These calculated values have been blurred a little, so none is exact

compound  space group  system  method  remark  result
MgO  Fm-3m  Li on Mg's site next to Na on Mg's site  approximate HSE06  -  binding energy (positive if they attract) (Li_Mg(0) + Na_Mg(0) → Li_Mg–Na_Mg(0)) 0.32 eV
polar orthorhombic HfO<sub>2</sub>  Pca2<sub>1</sub>, #29  F-Mg pair (F<sub>O</sub>–Mg<sub>Hf</sub>)  approximate HSE06  the host may rearrange around F_O–Mg_Hf(+1)  transition level above valence band (+1/-1) 1.26 eV
low quartz (SiO<sub>2</sub>)  -  Zr-vacancy pair (Zr<sub>Si</sub>–Vac<sub>Si</sub>)  approximate HSE06  Zr_Si–v_Si can rearrange into a lower defect  binding energy (positive if they attract) (between neutral defects) 2.72 eV
β-Ga<sub>2</sub>O<sub>3</sub>  -  Be-Li pair (Be<sub>Ga</sub>–Li<sub>Ga</sub>)  approximate HSE06  -  binding energy (positive if they attract) (Be_Ga(-1) + Li_Ga(-2) → Be_Ga–Li_Ga(-3)) -0.61 eV